# Approximate values from a learned model for real and hypothetical materials (not simulated directly)

| Crystal | Symmetry | System | Theory | Remark | Result |
|---|---|---|---|---|---|
| amorphous Si0.31Ga0.3B0.21Ti0.18O1.745 | - | - | ML-DFT-r2SCAN | a learned potential made the glass | static dielectric constant 7.14 |
| NiO2(110) | No. 205 | from the bulk band edges | ML-DFT-r2SCAN | - | ionization energy 6.87 eV |
| SnS2 | No. 166 | F substituting for S | ML-r2SCAN+rVV10 with HSE06 band edges | further charges may be stable | transition level above valence band (+1/0) 1.99 eV |
| Pn-3m Cu2O(111) on C2/m CoGe(001), fit 3 | - | - | ML-r2SCAN+rVV10 | this method failed a lab check | work of separation 2.61 J/m² |
| CaZnOTe | No. 186 | - | ML-DFT-r2SCAN | - | electronic permittivity 5.72 |
| BaCo2(V2O7)2 | No. 5 | - | ML-DFT-HSE06 | - | electronic permittivity 4.19 |
| SrTlBi3 | Pmn21 | - | ML-r2SCAN+rVV10 | - | plasma frequency 3.13 eV |
| ZnTaNbO6 | P21212 | Ta and Nb on each other's sites, charge: 0 | ML-DFT-r2SCAN | - | energy to exchange two nearby atoms -0.13 eV |
| Li11Fe5Si3O19 | No. 5 | - | ML-DFT-HSE06 | - | electronic permittivity 3.28 |
| Pt6Se | Pnma | (100) surface | an ML model of the study of adsorption in HSE06 (starting from r2SCAN's structures) | - | adsorption energy of O by HSE06 1.68 eV |
| Ba4MgSi2N6 | No. 70 | - | ML-r2SCAN+rVV10 | - | mean electron mass 0.79 m_e |
| HfZrN2O | No. 44 | - | ML-DFT-r2SCAN | - | bulk modulus 199 GPa |
| Li2MgBr4 | Cmmm | interstitial Br | ML-r2SCAN with HSE06 band edges | further charges may be stable | transition level above valence band (0/-1) 2.71 eV |
| InIrO3 | No. 159 | - | ML-r2SCAN+rVV10 | - | predicted band gap 0.35 eV |
| interface of Al0.625Ga0.375P0.3125Sb0.6875 with In0.3125Al0.3125Ga0.375As (substrate: GaSb(001)) | - | - | ML-HSE06 + SOC | this method failed a lab check | hole barrier from the first layer into the second 0.15 eV |
| Hg4Fe2S6IBr | No. 8 | - | ML-r2SCAN+rVV10 | - | shear modulus 10.8 GPa |